Machine-learning estimates, not calculations

hexagonal LaZn5(11-21) on top of cubic CaO(100) by ML-r²SCAN+rVV10 (remark: this method failed a lab check: work of separation) → work of separation W_sep 0.96 J/m^2
L12 VRh3(111) on top of γ′-Cu3Al(100) by ML-r²SCAN+rVV10 → work of separation W_sep 4.46 J/m^2
interface between Ga(010) and MoO2(010) (tugarinovite structure) by ML-r²SCAN+rVV10 (remark: this method has passed no lab check, and failed one on pairs that react) → work of separation W_sep 1.36 J/m^2
Pm-3m Ti3AlC(110) on P6/mmm YCu5(0001) by ML-r²SCAN+rVV10 → work of separation W_sep 3.44 J/m^2
C15 ScNi2(100) on top of tetragonal TiAlN2(001) [rock salt (100)] by ML-r²SCAN+rVV10 → work of separation W_sep 2.89 J/m^2
P6/mmm NdGa2(10-11) on I-42d ZnCN2(100) by ML-r²SCAN+rVV10 (remark: this method failed a lab check: work of separation) → work of separation W_sep 1.12 J/m^2
hexagonal LiPd(10-11) on top of C40 NbGe2(10-10) by ML-r²SCAN+rVV10 → work of separation W_sep 2.66 J/m^2
pyrite-type PdSb2(111) on top of TiSi2(111) [Fddd] by ML-r²SCAN+rVV10 → work of separation W_sep 2.19 J/m^2